compound; method; interfacial energy σ [J m-2]
YPb3 on SiGe(001); ML-r²SCAN; 0.32
CaSi on α-Ga2O3(11-20); ML-r²SCAN; -4.16
TiN on AlAs(001); ML-r²SCAN; 1.70
TiSi on CdS(10-10); ML-r²SCAN; 0.22